Rough figures, taken from calculations and perturbed at random

Within approximate HSE06, Y on Hf moving with a neighbouring V_Hf, q = -5 in HfO2 [Pca21] (polar orthorhombic) (remark: The r2SCAN search in the smaller supercell gave a path whose top lies 0.7 eV above this path's highest saddle in that same cell; The guest and the vacancy have formal charges of one sign, so they may repel, and be kept together only by the definition) is found to have a hopping barrier for long-range diffusion (along [0 0 1]) of 3.15 eV. A nearest-neighbor pair of a Na atom at an interstitial site and a C atom occupying a Si site in silicon was studied in approximate HSE06 (remark: the host may rearrange around C_Si–Na_i(-1)), where its association energy for C_Si(0) + Na_i(+1) + 2 e⁻ → C_Si–Na_i(-1) equals 0.38 eV.